This document contains no calculations or measurements, only machine-learned estimates of what each named method would give. Some random noise has been added.

The surrogate HSE06 result for the pairwise binding energy of an extra B atom between lattice sites and a single Cd atom replacing Ge side by side in germanium (remark: all defects neutral) is 1.5 eV.
Surrogate HSE06 predicts the binding energy for the Se_Ge substitutional defect with Se substituting for Ge as its nearest neighbour in Ge (remark: all defects neutral) to be 1.6 eV.
Going by surrogate HSE06, the binding energy (separated minus paired, all defects neutral) for the N interstitial immediately neighbouring one O atom in place of a host Si atom in SiGe should be about 1.5 eV.
The association energy (energy released on pairing, with all species neutral) for interstitial B as a nearest neighbour of Ag occupying one Si site in SiGe, ordered as zinc blende (the real alloy is random), according to surrogate HSE06, is about 2.85 eV.
The surrogate HSE06 prediction for the complex binding energy (sum of the two neutral formation energies minus that of the neutral pair) of the 1NN complex of interstitial F with Bi on the Ge sublattice in SiGe, ordered as zinc blende (the real alloy is random) is 1.8 eV.
For one Pt atom in place of a host Si atom and Na at an interstitial site side by side in silicon, the surrogate HSE06 pair binding energy (energy of the isolated neutral defects minus that of the neutral pair) is 1.4 eV.
Within the surrogate HSE06 approximation, the pair binding energy (energy of the isolated neutral defects minus that of the neutral pair) for the Re-on-Ge substitution paired with In at a site normally held by Ge at nearest-neighbour distance in SiGe, ordered as zinc blende (the real alloy is random) takes the value about 0.5 eV.
Surrogate HSE06 | the defect in Ge (Fd-3m) made by adding the Mn interstitial to a monovacancy with one Ga substituted in its first shell | capture energy (drop in energy on adding one neutral interstitial to the neutral cluster) | 3.51 eV
For the pair binding energy (energy of the isolated neutral defects minus that of the neutral pair) of Zn occupying one Ge site and substitutional La on the Si site on neighbouring sites in SiGe, surrogate HSE06 yields about 1.73 eV.
